Predictions of a model fitted to DFT for materials that may not exist (not calculations)

ML-r2SCAN run on Mn5Ga2Si (#12) finished: bulk resistivity at room temperature = 62 micro-ohm cm
ML-r2SCAN with hybrid band edges run on Ta0.5Sn0.5O1.64N0.41 deposited on single-layer MoS2 (remark: a learned potential made the glass; this method failed a lab check) finished: conduction band offset (Ta0.5Sn0.5O1.64N0.41 relative to MoS2) = 0.6 eV
an ML model of the study of a defect (r2SCAN, against HSE06's band edges) run on SiB3 (#74), H at an interstitial site (remark: further charges may be stable) finished: defect formation energy at mid-gap under the most favorable growth conditions = 1.3 eV
ML-r2SCAN run on a-Al2O3-TeO2-ZrO2-SiO2 (molar ratio 35.1:36.5:17.6:10.8) (remark: a learned potential made the glass) finished: static relative permittivity = 12
ML-r2SCAN run on Te2GeB3 (#63) finished: bulk modulus B0 = 38 GPa
ML-r2SCAN+rVV10 run on a-Se45Ge38Al17 (remark: a learned potential made the glass) finished: mass density = 4.5 g cm⁻³
ML-r2SCAN run on Cs2AgSn (#120) finished: E_form = -0.2 eV per atom
ML-r2SCAN+rVV10 run on orthorhombic Ni2Si(001)/orthorhombic inverse perovskite Sr3SiO(100) interface (remark: this method failed a lab check) finished: ideal work of separation (W_sep) = 1.8 J/m²